Task: estimate the ML model of a learned potential result for a-Si₀.₆₃Al₀.₂₅Sc₀.₁₂O₁.₀₄₄N₀.₅₁₄.
Answer: ρ_mass 2.81 g/cc

Q: What does ML-r2SCAN+rVV10 with HSE06 band edges give for Re(0001) on Ta2O5(111) (B-type pentoxide structure)?
A: The Schottky barrier Φ_n is 1.10 eV.

Q: What does ML-r2SCAN give for YV4Bi3O16 (space group C2)?
A: The static dielectric constant is 35.0.

Task: estimate the ML-r2SCAN result for the LiScSe₂ (101̄4) surface (space group No. 166).
Answer: specific surface energy 0.41 J/m^2